# Approximate values from a learned model for materials that may not exist

When amorphous As14Se55Te31 is calculated with ML-r²SCAN+D3 (remark: a learned potential made the glass), the energy of formation per atom is 0.07 eV atom⁻¹.
We ran ML-r2SCAN on the (110) surface of Ca2PdAl2 in C2/c and found that its vacuum work function is 2.61 eV.
When RuYBa3O6 in R-3c, rhombohedral is calculated with ML-r²SCANh, the high-frequency dielectric constant ε_∞ is 4.44.
We ran ML-HSE06+D3 on WO(AsO4)F in P-1 and found that its predicted E_gap is 4.33 eV.
When 72.4Ta2O5–27.6MgO glass (mol%) is calculated with an ML model of a learned potential, the volumetric mass density is 6.09 g/cm³.
We ran ML-r²SCAN with HSE06 band edges on Mg on In's site in CuZn2InS4 in I-42m (in the growth that favours it most) (remark: further charges may be stable) and found that its ΔH_f (E_F = E_VBM + E_g/2) is 0.21 eV.
We ran ML-r²SCAN+rVV10 on a Na7Sr3NiSb7Pt7(100) slab in P4/mmm, tetragonal and found that its vacuum work function is 3.27 eV.
When 59.2HfO2–22.5Nb2O5–18.3Al2O3 glass (mol%) is calculated with ML-r²SCAN+rVV10 (remark: a learned potential made the glass), the volumetric mass density is 6.37 g/cm³.
We ran ML-r²SCAN+rVV10 on the MoSi-terminated Mo3Si (001)–Rh (111) interface (remark: this method failed a lab check) and found that its work of separation is 4.83 J m⁻².
When Si migration by the interstitial mechanism in MgPd5Si in P4/mmm (path: the easiest) is calculated with ML-r²SCAN on a learned potential's paths, the migration barrier is 1.55 eV.
When Si0.65Al0.35O0.912N0.608 glass is calculated with an ML model of a learned potential, the volumetric mass density is 2.76 g/cm³.
We ran ML-r²SCAN+D3 on Si19As14Se67 glass (remark: a learned potential made the glass) and found that its predicted E_gap (excl. tail states) is 2.05 eV.
We ran ML-r2SCAN on NiTiGe in F-43m, cubic (remark: without LO-TO splitting) and found that its highest optical phonon frequency at Γ is 280 cm⁻¹.
We ran ML-r²SCAN+rVV10 on bilayer Ni2RbS4 (remark: this method failed a lab check) and found that its work of separation is 0.346 J m⁻².
We ran ML-r²SCAN with hybrid band edges on the single-layer WSe2–a-Si0.7Zr0.3O2 interface (remark: a learned potential made the glass; this method failed a lab check) and found that its conduction band discontinuity (Si0.7Zr0.3O2 relative to WSe2) is 1.75 eV.
When Ir migration by the interstitial mechanism in TmIrSn in P-62m (path: the easiest) is calculated with ML-r²SCAN on a learned potential's paths, the migration barrier is 0.68 eV.
We ran an ML model of a dielectric-dependent hybrid + SOC on La0.5Y0.5Sc0.25In0.75O3/SrGeO3 on SrTiO3(001) (remark: this method failed a lab check) and found that its conduction band offset of SrGeO3 with respect to La0.5Y0.5Sc0.25In0.75O3 is -3.28 eV.
When amorphous Si85Ge15 oxynitride with 64% N is calculated with ML-r²SCAN+rVV10 (remark: a learned potential made the glass), the volumetric mass density is 3.12 g/cm³.
When the crystalline W3Nb/a-HfO2 interface, interfacial oxygen 2 nm⁻² is calculated with ML-r2SCAN (remark: a learned potential made the glass), the work of adhesion W_ad for rigid separation is 3.23 J m⁻².
We ran ML-r²SCAN+rVV10 with HSE06 band edges on C15 YPt2 (100) on a cubic KZnF3 (110) substrate, lattice match 2 (remark: this method failed a lab check) and found that its electron injection barrier is 1.51 eV.
When amorphous Ti49La29Si12Sc10 oxide is calculated with ML-r2SCAN (remark: a learned potential made the glass), the predicted E_g (with band tails) is 3.33 eV.
We ran ML-r2SCAN on RhMoZn2AlO7 in P42nm, tetragonal (T = 300 K) and found that its monoisotopic lattice thermal conductivity is 10.0 W/(m·K).
When OsW3Zr2 in R-3m, rhombohedral is calculated with ML-r2SCAN, the E_form is -0.22 eV atom⁻¹.
When an amorphous SiO2/HfO2 gate stack with 75% P–25% Sn oxide dipole layer is calculated with ML-r2SCAN (remark: a learned potential made the glass; this method failed a lab check; the HfO2 is largely crystalline), the shift in threshold voltage is -0.425 V.